formula; symmetry; system; method; remark; result
Ba6As3N; Fddd; at 300 K; ML-r2SCAN+rVV10; -; monoisotopic lattice thermal conductivity 0.64 W/(m·K)
junction between LaIn0.25Ga0.75O3 and BaGe0.25Zr0.75O3 (substrate: KTaO3(001)); -; -; an ML model of a dielectric-dependent hybrid + spin-orbit coupling; this method failed a lab check; electron barrier from LaGa0.75In0.25O3 into BaZr0.75Ge0.25O3 -0.21 eV
IrO2(100) on a WS2(0001) substrate; -; -; ML-r2SCAN+rVV10; this method failed a lab check; W_sep 0.41 J/m2
HfTi7Cr4Au4; P31c; -; ML-r2SCAN; -; ħω_p 2.30 eV
MgZnSeS; P3m1; substitutional lithium impurity at the magnesium site (LiMg); ML-r2SCAN with HSE06 band edges; further charges may be stable; acceptor ionization energy (0/1-) 0.63 eV
Yb on diamond(110); -; -; ML-r2SCAN with HSE06 band edges; this method failed a lab check; electron Schottky barrier 4.13 eV
phosphorus in palladium at 550 K; -; -; ML-r2SCAN; -; grain boundary segregation free energy -1.31 eV
Nb31VGe15B; P1; (101) surface; ML-r2SCAN; -; surface energy σ 2.22 J/m2
Cu3Pa7O19; P63/m; -; ML-r2SCAN+U+rVV10; -; G 48.8 GPa
B5C2; P21/c; -; ML-r2SCAN+U; without LO-TO splitting; highest Γ-point phonon frequency 1383 cm⁻¹
PdTe on ZnO(0001); -; -; ML-r2SCAN with HSE06 band edges; this method failed a lab check; electron Schottky barrier -0.45 eV
Ba3Pd4Sb4; Pmmm; -; ML-r2SCAN+rVV10; -; ħω_p 3.01 eV
monolayer MoTe2 on CoSi2(110); -; -; ML-r2SCAN+rVV10; -; unrelaxed W_sep 0.82 J/m2
interface between amorphous Ga2Sn2O7 and 4H-SiC; -; -; ML-r2SCAN with hybrid band edges; "a learned potential made the glass; this method failed a lab check"; electron barrier from 4H-SiC into Ga2Sn2O7 -1.77 eV
Ba10NbSnW3N15; P-1; -; ML-HSE06; -; electronic contribution to the dielectric constant 5.31
ZnY2O4; Fd-3m; (100) surface, from the bulk band edges; ML-HSE06; -; ionization potential 6.05 eV
CrPd6Bi; P4/mmm; -; ML-r2SCAN; -; G 47.1 GPa
In6Ga4Te25; I-4; (101) surface, from the bulk band edges; ML-HSE06; -; ionization potential 5.48 eV
ZnIn4Ni3Pd4; R-3; -; ML-r2SCAN; -; bulk resistivity at room temperature 10.7 uOhm cm
NaZn3(CO3)4; R32; -; ML-r2SCAN0; -; predicted energy band gap 0.32 eV
Ti3Mn2Rh; P-3m1; -; ML-r2SCAN; -; bulk resistivity at room temperature 14.4 uOhm cm
La2Ag2O2TeSe; P4mm; substitutional nitrogen impurity at the oxygen site (NO); ML-DD-RSH-CAM; further charges may be stable; acceptor ionization energy (0/1-) 0.04 eV
Sm2FeIr3; R-3m; (10-11) surface; ML-r2SCAN; -; vacuum work function 2.93 eV
β-In0.25Ga1.75O3/β-Al1.25Ga0.75O3 on β-Al1.5Ga0.5O3(010); -; -; an ML model of a dielectric-dependent hybrid + spin-orbit coupling; this method failed a lab check; electron barrier from β-In0.25Ga1.75O3 into β-Al1.25Ga0.75O3 1.72 eV